This document contains no calculations or measurements, only machine-learned estimates of what each named method would give. Some random noise has been added.

Note that the ML-estimated r2SCAN bulk-to-interface transfer energy (dopant energy at the best interface site minus that in the semiconductor) for substitutional Zn sitting between the Ni3Si film and the Ge(111) surface (remark: an idealized interface) is -0.92 eV.
For reference, the ML-estimated r2SCAN relaxed separation energy per unit area for IrO2(101) (rutile structure) coated with Rh(111), with O at 6.1 atoms per nm² at the boundary (remark: not checked against measurements) is about 1.46 J/m².
With ML-estimated r2SCAN, the dopant segregation energy (best interface site relative to the semiconductor interior, negative if the interface is preferred) for substitutional P at the junction of YIn and Ge(110) (remark: an idealized interface) is about -1.59 eV.
The ML-estimated HSE06 functional places the defect-pair binding energy for SiGe, ordered as zinc blende (the real alloy is random) containing Se at a site normally held by Si and the H interstitial as nearest neighbours (remark: all defects neutral) at 1.26 eV.
In this work, the interstitial-to-cluster binding energy for an interstitial Ta atom trapped by a single Mg4V defect in Si (Fd-3m) (remark: all defects neutral) at the ML-estimated HSE06 level is 2.6 eV.
Estimated pair binding energy (neutral charge states, negative if unbound) for the nearest-neighbour pair of an extra Al atom between lattice sites and one S atom in place of a host Si atom in SiGe, ordered as zinc blende (the real alloy is random) (ML-estimated HSE06): 2.0 eV.
Note that the ML-estimated HSE06 neutral-state binding energy for a complex of interstitial F and a single Nb interstitial at nearest-neighbour separation in rhombohedral LaAlO3 is 4.4 eV.
[ML-estimated r2SCAN] The bulk-to-interface transfer energy (dopant energy at the best interface site minus that in the semiconductor) for interstitial Ni at the junction of Rh2Sb and Si(001) (remark: an idealized interface) is about -1.7 eV.
Here the best-site segregation energy (interface minus semiconductor interior) for the S interstitial at the interface between La and Si(110) (remark: an idealized interface) is given by ML-estimated r2SCAN as -4.6 eV.
With ML-estimated HSE06, the complex binding energy (sum of the two neutral formation energies minus that of the neutral pair) for an interstitial N atom in the first coordination shell of Cr occupying one Mg site in rock-salt MgO is 5.3 eV.
If you need the relaxed adhesion energy (work per area to split the interface, minimized over which surface keeps the impurity) for rhombohedral perovskite-type LaAlO3(10-10) coated with Na(110), with 4.3e14 atoms/cm² of O at the boundary (remark: this method failed a lab check: a work of adhesion's change between two substrates), ML-estimated r2SCAN+rVV10 gives 1.40 J/m².
